Sr$_{3}$MgZn$_{4}$In$_{2}$Ga$_{9}$ (P4mm)
functional: ML-r²SCAN
predicted electronic band gap: 0.00 eV

ZrNbTe (P4/nmm)
functional: ML-r²SCAN+rVV10
bulk modulus K: 62 GPa

Pb(001)/monazite-type LaPO$_{4}$(001) stack
functional: ML-r²SCAN+rVV10 with HSE06 band edges
barrier height Φ$_{Bn}$: 3.02 eV

La5Si3 on GaP(110)
functional: ML-r²SCAN
areal energy density of the interface: -1.01 J m⁻²

tin germanium indium aluminum oxide glass (Sn$_{0.46}$Ge$_{0.25}$In$_{0.24}$Al$_{0.05}$O$_{1.855}$)
functional: ML-r²SCAN+rVV10
remark: a learned potential made the glass
mass density (ρ): 6.02 g/cc

TiGe$_{2}$O$_{6}$ (Pmn2$_{1}$)
functional: ML-r²SCAN
bulk modulus K: 248 GPa

CaLa$_{2}$Cu (P4/mmm)
functional: ML-r²SCAN
enthalpy of formation: -0.02 eV/atom

Rh(100) contact to single-layer α-In$_{2}$Se$_{3}$ (octahedral In down)
functional: ML-r²SCAN+rVV10
unrelaxed work of separation W$_{sep}$: 3.63 J m⁻²

amorphous Mg37Y11S36Te16
functional: ML-r²SCAN with HSE06's shift
remark: a learned potential made the glass; this method failed a lab check
predicted Tauc gap: 2.43 eV

Zr4AuIn3 (I4/mmm)
functional: ML-r²SCAN
predicted electronic band gap: 0.00 eV

amorphous Sn53Ga34Zn13 oxide
functional: ML-r²SCAN+rVV10
remark: a learned potential made the glass
mass density (ρ): 6.14 g/cc

amorphous In55Ta41Zn4 oxide
functional: ML-r²SCAN+rVV10
remark: a learned potential made the glass
Young modulus: 102 GPa

CuSe$_{2}$(010)/YScO$_{3}$(001)
functional: ML-r²SCAN+rVV10
remark: this method failed a lab check
interface separation energy: 0.75 J m⁻²

Sn$_{7}$Ti$_{6}$Pb$_{2}$MoO$_{24}$ (Pm)
functional: ML-r²SCAN
enthalpy of formation: -2.29 eV/atom

Se-P-As glass (6 at.% P and 5 at.% As, balance Se)
functional: ML-r²SCAN+rVV10
remark: a learned potential made the glass
mass density (ρ): 4.11 g/cc

TlAg3O2 (Ibam), (110) surface
functional: ML-r²SCAN
surface formation energy: 0.52 J m⁻²

Si$_{3}$N$_{4}$(100) surface (P-43m)
functional: ML-r²SCAN
E$_{vac}$ − E$_{VBM}$: 6.20 eV

Lu$_{2}$Mn(BO$_{3}$)$_{2}$F$_{2}$ (I4$_{1}$/amd), O on the F site (OF), in the growth that favours it most
functional: ML-r²SCAN with HSE06 band edges
remark: further charges may be stable
formation energy (E$_{F}$ = E$_{g}$/2): -0.02 eV

CaBi3O6 (R-3)
functional: ML-GGA-PBEsol
bulk resistivity at room temperature: 81 μΩ cm

GaPO$_{4}$ (I-4), at 300 K
functional: ML-r²SCAN
lattice thermal conductivity without isotope scattering: 5.3 W m⁻¹ K⁻¹

Mg3CrN4 (P-421c)
functional: ML-G0W0 with spin-orbit coupling
predicted electronic band gap: 2.77 eV

Li(110)/fluorite-type SrF$_{2}$(111) stack
functional: ML-r²SCAN+rVV10 with HSE06 band edges
barrier height Φ$_{Bn}$: 1.49 eV

As-Te-Se-Sb-Ge glass (31 at.% Te, 13 at.% Se, 11 at.% Sb and 9 at.% Ge, balance As)
functional: ML-HSE06
remark: a learned potential made the glass
predicted E$_{g}$ (without band tails): 1.50 eV

C$_{12}$H$_{12}$Cl$_{4}$CuN$_{2}$ (P-1)
functional: ML-r²SCAN+rVV10
electron effective mass m*: 19.7 mₑ